Estimated by a model fitted to DFT

| crystal | method | remark | work of separation [J m-2] |
|---|---|---|---|
| antiperovskite Ti3InN(110) with a monoclinic CuAl(001) overlayer | ML-predicted r2SCAN+rVV10 | - | 3.79 |
| Al(001)/NiSi(210) (MnP structure) interface | ML-predicted r2SCAN+rVV10 | this method has passed no lab check, and failed one on pairs that react | 2.63 |
| NiAl(110)/Y2SiO5(−111) (X2 oxyorthosilicate structure) interface | ML-predicted r2SCAN+rVV10 | this method failed a lab check: a work of adhesion's change between two substrates | 1.32 |
| P4/mbm Nb3B2(110) on Fm-3m HoN(100) | ML-predicted r2SCAN+rVV10 | this method failed a lab check: work of separation | 2.76 |
| hexagonal Cd(10-11) with a bcc K(110) overlayer | ML-predicted r2SCAN+rVV10 | - | 0.81 |
| Pnma SrTa2O6(001) on Pnma YAlO3(001) | ML-predicted r2SCAN+rVV10 | - | 1.73 |
| Rh(001) on MgO(110) (rock salt structure) | ML-predicted r2SCAN+rVV10 | this method failed a lab check: a work of adhesion's change between two substrates | 2.12 |
| β-TeO3(11-20) with a tetragonal KrF2(112) overlayer | ML-predicted r2SCAN+rVV10 | - | 0.73 |
| cubic HfO2(110) with a rutile IrO2(100) overlayer | ML-predicted r2SCAN+rVV10 | this method failed a lab check: work of separation | 2.2 |
| Fm-3m Th(111) on Fm-3m KBr(100) | ML-predicted r2SCAN+rVV10 | this method failed a lab check: work of separation | 0.31 |
| orthorhombic Ag5SbS4(110) with a C15 MgCu2(111) overlayer | ML-predicted r2SCAN+rVV10 | this method failed a lab check: work of separation | 1.93 |
| P-62m TaN(10-10) on Pm-3m FeRh(100) | ML-predicted r2SCAN+rVV10 | - | 4.84 |
| fcc Ag(111) with an orthorhombic Ti9Se2(010) overlayer | ML-predicted r2SCAN+rVV10 | - | 1.84 |
| R-3m CuGaO2(01-12) on P-4m2 InGaP2(100) [zincblende (110)] | ML-predicted r2SCAN+rVV10 | - | 0.55 |
| cubic Li2S(110) with a rhombohedral AlF3(11-20) overlayer | ML-predicted r2SCAN+rVV10 | - | 0.97 |
| rhombohedral ZnPdF6(01-12) with an orthorhombic BiVO4(010) overlayer | ML-predicted r2SCAN+rVV10 | - | 0.71 |
| cubic CsH(100) with a hexagonal Co(0001) overlayer | ML-predicted r2SCAN+rVV10 | this method failed a lab check: work of separation | 0.41 |
| Hf(0001)/TiB(101) (FeB structure) interface | ML-predicted r2SCAN+rVV10 | this method has passed no lab check, and failed one on pairs that react | 4.84 |
| antifluorite Li2O(111) with a hexagonal perovskite Ba5Nb4O15(0001) overlayer | ML-predicted r2SCAN+rVV10 | - | 0.71 |
| tetragonal ZnCN2(110) with a tetragonal AgTcO4(101) overlayer | ML-predicted r2SCAN+rVV10 | - | 0.79 |
| orthorhombic Hf3AlN(001) with a cubic Co2MnSi(110) overlayer | ML-predicted r2SCAN+rVV10 | - | 3.63 |
| tetragonal Y2BiO2(001) with a bcc K(111) overlayer | ML-predicted r2SCAN+rVV10 | - | 1.29 |
| cubic TaN(100) with a tetragonal TiH2(112) overlayer | ML-predicted r2SCAN+rVV10 | - | 2.52 |
| P-62m Pt2Ge(10-11) on P63/mmc Ru(10-10) | ML-predicted r2SCAN+rVV10 | - | 3.82 |